Approximate values from a learned model for real and hypothetical materials (not calculations)

When the PbZrO<sub>3</sub>/Ba<sub>x</sub>Pb<sub>1−x</sub>TiO<sub>3</sub> (x = 0.5) heterojunction on a (001) Ba<sub>0.5</sub>Sr<sub>0.5</sub>Zr<sub>0.25</sub>Sn<sub>0.75</sub>O<sub>3</sub> substrate is calculated with an ML model of a dielectric-dependent hybrid with spin–orbit coupling (remark: this method failed a lab check), the valence band lineup (PbZrO<sub>3</sub> measured from Ba<sub>0.5</sub>Pb<sub>0.5</sub>TiO<sub>3</sub>) is 0.1 eV. When the (011) facet of orthorhombic Cr3 Ge2 Ir9 La2 (Amm2) is calculated with ML-r²SCAN, the surface energy is 1.9 J m⁻². When the (012) surface of CsSi2As7C2O10 (Pnc2) (from the bulk band edges) is calculated with ML-HSE06, the ionization energy is 6.1 eV. When orthorhombic Cl1 Na5 O4 W1 (Cmc2<sub>1</sub>) is calculated with ML-r²SCAN, the electron effective mass is 1.2 mₑ.